# Output of a DFT surrogate for possibly hypothetical materials (not simulated directly)

ErNiSb(110) covered by Ag2F(10-10) | ML-r2SCAN+rVV10 (remark: this method failed a lab check) | work of separation 2.45 J/m²
NaInS2(10-14) covered by ErAuSn(110), lattice match 2 | ML-r2SCAN+rVV10 (remark: this method failed a lab check) | work of separation 0.94 J/m²
Fm-3m Ag(111) on P63mc MgTe(11-20) | ML-r2SCAN+rVV10 (remark: this method failed a lab check) | work of separation 0.75 J/m²
P63/mmc V2AlC(0001) on P-4m2 Ga2NP(100) [zincblende (110)] | ML-r2SCAN+rVV10 (remark: this method failed a lab check) | work of separation 3.65 J/m²
Ag2ZnSiS4(010) covered by NbRuSb(100) | ML-r2SCAN+rVV10 (remark: this method failed a lab check) | work of separation 1.43 J/m²
Bi4Si3O12(100) covered by KrF2(112) | ML-r2SCAN+rVV10 (remark: this method failed a lab check) | work of separation 0.85 J/m²
BAs(110) covered by PdGe(101) | ML-r2SCAN+rVV10 (remark: this method failed a lab check) | work of separation 1.66 J/m²
V3Si(110) covered by Nb3Al2C(110) | ML-r2SCAN+rVV10 (remark: this method failed a lab check) | work of separation 5.04 J/m²